| crystal | space group | functional | result |
|---|---|---|---|
| ReZn | I4/mmm | ML-r²SCAN | bare plasma frequency ωpl 5.0 eV |
| MgTi2Ir3 | P-3m1 | ML-r²SCAN | Drude plasma frequency calculated with r2SCAN 3.6 eV |
| Mn2Al2V3Ga5 | P3m1 | ML-r²SCAN | bare plasma frequency ωpl 2.3 eV |
| Al₂EuPt₃ | P6/mmm | ML-r²SCAN | bare plasma frequency ωpl 4.5 eV |
| Ga₄Li₃Pd₁₆Pr₁₅Sn₁₁ | P6₃/mcm | ML-r²SCAN | bare plasma frequency ωpl 1.9 eV |
| La2Hf3NTe2 | I4/mmm | ML-r²SCAN | bare plasma frequency ωpl 3.2 eV |
| ScCo4Sn | F-43m | ML-r²SCAN | bare plasma frequency ωpl 3.1 eV |
| Y3Mg3Ir2Pt | P-62m | ML-r²SCAN | bare plasma frequency ωpl 3.3 eV |